SrSeO₃ in P2₁/m, No. 11 by ML-DFT (r2SCAN) => mean longitudinal optical phonon energy 40.7 meV
Ba3Zn6Co8Se14 in C2/m by ML-DFT (r2SCAN) => effective mass of the electron polaron 1.66 mₑ
Cs₉K₂TlPbBr₁₄ in P3̄m1, No. 164 by ML-r²SCAN+rVV10 => electron effective mass along c 1.32 mₑ
Si₁₆H₁₄N₄BaO₆S₄ in P1̄, No. 2 by ML-r²SCAN+rVV10 shifted to the HSE06 gap => direct absorption onset at α = 1 μm⁻¹ 3.80 eV
RbY₃O₅ in Pnma, No. 62 by ML-hybrid DFT (HSE06) => estimated band gap including spin-orbit coupling 5.32 eV
Sr₄V₂O₉ in P321, No. 150 by ML-hybrid DFT (HSE06) => density 4.40 g/cm³
Ba₄Au₃ in R3̄m, No. 166 by ML-DFT (r2SCAN) => elastic tensor component C11 41 GPa
BaAg₂In₂ in I4/mmm, No. 139 by ML-DFT (r2SCAN) => interband contribution to ε2 at 0.75 eV 30.9